Crystal & Space group & Theory & ε(0) \\
\hline
GaIn$_{3}$Fe$_{3}$MnO$_{12}$ & #63 & ML-r2SCAN+U and HSE06 & 16.4 \\
VMg$_{2}$O$_{5}$ & #15 & ML-r2SCAN+U and HSE06 & 8.7 \\
Zn2Sn2AsP3 & C2 & ML-r2SCANh & 12.5 \\
Th$_{3}$B$_{4}$O$_{12}$ & #220 & ML-r²SCAN & 11.7 \\
NaScS2 & Pnma & ML-r2SCANh & 15.1 \\
AgSbSO$_{2}$F$_{6}$ & #14 & ML-r²SCAN & 5.11 \\
VAcOS$_{2}$ & #12 & ML-r2SCAN+U and PBEsol+U & 21.6 \\
Rb3KAs2O5 & #8 & ML-r²SCAN & 7.3 \\
cadmium diarsenide (CdAs$_{2}$) & #33 & ML-r²SCAN & 12.5 \\
barium metaniobate (BaNb$_{2}$O$_{6}$) & #12 & ML-r²SCAN & 16.4 \\
Ga$_{7}$Cu$_{8}$AsO$_{16}$ & #12 & ML-r2SCAN and HSE06 & 11.2 \\
RbKCdO2 & I4mm & ML-r²SCAN & 8.3 \\